Output of a DFT surrogate for known or invented materials (not calculations)

According to ML-r²SCAN+rVV10, the TaS<sub>2</sub>/ML SnSe contact has an ideal work of separation (unrelaxed) of 0.45 J/m^2. At the ML-r²SCAN+rVV10 level, the ZrC(100)/ML InSe contact shows an ideal work of separation (unrelaxed) of 0.48 J/m^2. According to ML-r²SCAN+rVV10, the Hf(0001)/ML GaS contact has an ideal work of separation (unrelaxed) of 5.47 J/m^2. At the ML-r²SCAN+rVV10 level, the Sb(01-12)/ML phosphorene contact shows an ideal work of separation (unrelaxed) of 0.40 J/m^2. At the ML-r²SCAN+rVV10 level, the Hf(0001)/ML MoSi<sub>2</sub>N<sub>4</sub> contact shows an ideal work of separation (unrelaxed) of 0.38 J/m^2. According to ML-r²SCAN+rVV10, the Tl(0001)/ML MoSi<sub>2</sub>N<sub>4</sub> contact has an ideal work of separation (unrelaxed) of 0.33 J/m^2. According to ML-r²SCAN+rVV10, the Bi(0001)/ML BiOBr contact has an ideal work of separation (unrelaxed) of 0.27 J/m^2. According to ML-r²SCAN+rVV10, the TaSe<sub>2</sub>/ML arsenene contact has an ideal work of separation (unrelaxed) of 0.29 J/m^2. At the ML-r²SCAN+rVV10 level, the Sn(101)/ML MoSi<sub>2</sub>N<sub>4</sub> contact shows an ideal work of separation (unrelaxed) of 0.29 J/m^2. According to ML-r²SCAN+rVV10, monolayer BiOBr on Cr(100) has an ideal work of separation (unrelaxed) of 1.18 J/m^2. According to ML-r²SCAN+rVV10, monolayer ZrNCl on PdBi2 has an ideal work of separation (unrelaxed) of 0.29 J/m^2. According to ML-r²SCAN+rVV10, the Pd(111)/ML PtTe<sub>2</sub> contact has an ideal work of separation (unrelaxed) of 1.93 J/m^2. At the ML-r²SCAN+rVV10 level, the VN(100)/ML GaTe contact shows an ideal work of separation (unrelaxed) of 0.40 J/m^2. At the ML-r²SCAN+rVV10 level, the RhTe<sub>2</sub>/ML PtTe<sub>2</sub> contact shows an ideal work of separation (unrelaxed) of 0.53 J/m^2. At the ML-r²SCAN+rVV10 level, the Pd(100)/ML PdSe<sub>2</sub> contact shows an ideal work of separation (unrelaxed) of 1.92 J/m^2. According to ML-r²SCAN+rVV10, monolayer SnO on Sb(01-12) has an ideal work of separation (unrelaxed) of 0.30 J/m^2. At the ML-r²SCAN+rVV10 level, the Ti<sub>3</sub>C<sub>2</sub>Cl<sub>2</sub>/ML GaSe contact shows an ideal work of separation (unrelaxed) of 0.23 J/m^2. At the ML-r²SCAN+rVV10 level, the Al(110)/ML ZrS<sub>3</sub> contact shows an ideal work of separation (unrelaxed) of 1.38 J/m^2. At the ML-r²SCAN+rVV10 level, the Nb(110)/ML ZrS<sub>2</sub> contact shows an ideal work of separation (unrelaxed) of 2.94 J/m^2. According to ML-r²SCAN+rVV10, the 1T-TaS<sub>2</sub>/ML MoS<sub>2</sub> contact has an ideal work of separation (unrelaxed) of 0.31 J/m^2. At the ML-r²SCAN+rVV10 level, monolayer SnO on Rh(100) shows an ideal work of separation (unrelaxed) of 2.68 J/m^2. According to ML-r²SCAN+rVV10, the Mo(110)/ML GeS contact has an ideal work of separation (unrelaxed) of 4.21 J/m^2. At the ML-r²SCAN+rVV10 level, the AuAl<sub>2</sub>(111)/ML phosphorene contact shows an ideal work of separation (unrelaxed) of 1.03 J/m^2. At the ML-r²SCAN+rVV10 level, the 1T-TaSe<sub>2</sub>/ML SnS<sub>2</sub> contact shows an ideal work of separation (unrelaxed) of 0.24 J/m^2.